Q: What does ML-HSE06 + SOC give for the interface of AlAs with In₀.₃₁₂₅Ga₀.₆₈₇₅As₀.₉₃₇₅P₀.₀₆₂₅, coherently strained to (110)-oriented GaAs (remark: this method failed a lab check)?
A: The valence-band offset (AlAs minus In₀.₃₁₂₅Ga₀.₆₈₇₅As₀.₉₃₇₅P₀.₀₆₂₅) is -0.70 eV.

Task: estimate the ML-HSE06 + SOC result for In0.8125Ga0.1875As0.9375Sb0.0625/Al0.625Ga0.375As0.4375Sb0.5625 on In0.25Ga0.75As(001) (remark: this method failed a lab check).
Answer: valence-band offset (In₀.₈₁₂₅Ga₀.₁₈₇₅As₀.₉₃₇₅Sb₀.₀₆₂₅ minus Al₀.₆₂₅Ga₀.₃₇₅As₀.₄₃₇₅Sb₀.₅₆₂₅) -0.05 eV